Output of a DFT surrogate for known or invented materials (not first-principles results)

[ML-r²SCAN + spin-orbit coupling] RbSnS3 [P-1, no. 2]: spin-splitting coefficient αVB = 0.0000 eV Å
[ML-r2SCAN] LiLaPb [P-6m2, no. 187]: Re(ε) at 633 nm = 6.6
[ML-r2SCAN] Sr2Ca6Rh [Fm-3m, no. 225]: mean imaginary part of the interband dielectric function from 800 to 2500 nm = 24.5
[ML-r²SCAN+rVV10 with HSE06 band edges] NiAl(110)/Ca4As2O(001) (remark: this method failed a lab check): Schottky barrier Φp = 1.21 eV
[ML-r2SCAN] Hf4BN2 [R3m, no. 160]: 633 nm reflectance = 48.0 %
[ML-HSE06] KAg2IrI6 [R-3, no. 148]: predicted min. direct gap = 2.65 eV
[ML-r2SCAN] Nb2TaZn3 [Immm, no. 71] (remark: probably metallic, and in good metals electrons carry most of the heat): theoretical minimum κL = 0.90 W m⁻¹ K⁻¹
[ML-r2SCAN] Nb2AuC [R-3m, no. 166]: mean sound speed = 3.10 km/s